C₁₀H₁₈MnN₂O₈ (space group P2₁/c); ML-r2SCAN+rVV10; bulk modulus: 21.8 GPa
titanium pyroarsenate (TiAs₂O₇) (space group P2₁/c); ML-HSE; electronic permittivity: 3.39
Ag₂BeSiS₄ (space group I4̄), silicon antisite on the sulfur site; ML-HSE (remark: further charges may be stable); transition level above valence band (0/-1): 1.79 eV
amorphous Ge20As12Se68; ML-r2SCAN+rVV10 (remark: a learned potential made the glass); formation energy: -0.13 eV/atom
PbSnO₃/AgNbO₃ heterostructure, pseudomorphic on SrZr₀.₂₅Sn₀.₇₅O₃(001); an ML model of a dielectric-dependent hybrid + spin-orbit coupling (remark: this method failed a lab check); electron barrier from the first layer into the second: -0.60 eV
Ga2Al2Rh (space group P4/mbm); ML-r²SCAN; formation energy: -0.27 eV per atom
Cu₂ZnMgSe₄(110) surface (space group I4̄); ML-r²SCAN; surface energy: 0.48 J/m²
BiNiO₂ (space group P4/mmm); ML-r2SCAN+U (remark: without LO-TO splitting); highest zone-center phonon frequency: 508 cm⁻¹
copper zinc germanium selenide (Cu₂ZnGeSe₄) (space group I4̄2m), aluminum on the zinc site; ML-HSE (remark: further charges may be stable); transition level above valence band (+1/0): 0.80 eV
CuNbPtS₄ (space group I4̄); ML-HSE; estimated band gap: 1.31 eV
CoTe₂IrRh₅W₂ (space group Ima2); ML-r²SCAN; estimated band gap: 0.00 eV
Hf₂Nb₃S₂(310) surface (space group I4/mmm); ML-RPBE; adsorption energy of OH by RPBE: -1.79 eV
β-Al0.75In0.5Ga0.75O3/β-Al0.75Ga1.25O3 on β-Al0.75Ga1.25O3(−201); an ML model of a dielectric-dependent hybrid + spin-orbit coupling (remark: this method failed a lab check); electron barrier from the first layer into the second: 0.50 eV
Ca₃Cu₂Mo₆Se₁₀ (space group P1̄); ML-r²SCAN; electronic permittivity by r2SCAN: 11.2
amorphous SiO₂/HfO₂ with a mixed-oxide dipole layer (50% B, 50% In); ML-r²SCAN (remark: a learned potential made the glass; this method failed a lab check; the HfO2 is largely crystalline); threshold shift: -0.122 V
GeBi₃Rh₂F₁₇(011̄2) surface (space group R3̄), from the bulk band edges; ML-r²SCAN; ionization potential: 6.79 eV